{"compound": "amorphous Fe60P31B9", "method": "ML-DFT (r2SCAN)", "remark": "a learned potential made the glass", "formation energy [eV/atom]": -0.11}